compound  symmetry  system  functional  remark  result
film of tetragonal Sr4P2O(001) on orthorhombic CaBr2(010), coincidence cell 2  -  -  ML-r2SCAN+rVV10 with HSE06 band edges  -  VBO (Sr4P2O relative to CaBr2) 3.19 eV
LiIn4Al3N6Te2  P-4, no. 81  -  ML-r2SCAN+rVV10  -  bulk modulus B_0 101 GPa
amorphous Nb81Al14Ta5 oxide  -  -  ML-r2SCAN+rVV10  a learned potential made the glass  tensile modulus 69 GPa
Al3PO3  Cm, no. 8  -  ML-r2SCAN+rVV10  -  CBM effective mass 0.44 m₀
silver gallate (AgGaO2)  Amm2, no. 38  -  ML-evGW0  -  estimated electronic band gap 2.09 eV
Na2Li4Cu3Pd6O18  P-1, no. 2  -  ML-r2SCAN+U  -  CBM effective mass 3.8 m₀
Co2Si on top of GaN(000-1)  -  -  ML-r²SCAN  -  interfacial energy σ 2.23 J/m^2
CoGa2TeS3  P1, no. 1  -  ML-r2SCAN+rVV10 and PBEsol+U  -  ε_∞ 8.0
cadmium aluminum boride CdAl6B10  P-6m2, no. 187  (20-23) surface plane  ML-RPBE  -  adsorption energy of atomic hydrogen at the GGA-RPBE level -0.49 eV
GaSi3C3N  Amm2, no. 38  -  ML-r²SCAN  -  modulus of rigidity 175 GPa
Nb2SiO7  C2/c  -  ML-r2SCAN+rVV10  -  modulus of rigidity 75 GPa
ytterbium cobalt silicide YbCoSi  P1, no. 1  -  ML-r²SCAN  -  modulus of rigidity 46.9 GPa